{"compound": "hafnium tantalum nitride HfTaN3", "space_group": "Pba2", "method": "ML-r2SCAN", "average electron effective mass [m₀]": 0.68}
{"compound": "InCdAsS", "space_group": "R3m", "system": "Pt_Cd defect, in the growth that favours it most", "method": "ML-r2SCAN+rVV10 with HSE06 band edges", "remark": "further charges may be stable", "E_form (EF at midgap) [eV]": 2.51}
{"compound": "Al0.75Ga0.25As0.4375P0.5625/Al0.875Ga0.125P0.6875Sb0.3125 heterojunction, strained to Zn0.1875Mg0.8125S (001)", "method": "ML-HSE06 + SOC", "remark": "this method failed a lab check", "band offset CBM(Al0.875Ga0.125P0.6875Sb0.3125) − CBM(Al0.75Ga0.25As0.4375P0.5625) [eV]": -0.08}
{"compound": "δ-Ni2Si(100) on top of 4H SiC(11-20)", "method": "ML-r2SCAN+rVV10 with HSE06 band edges", "remark": "this method failed a lab check", "barrier height ΦBn [eV]": 1.81}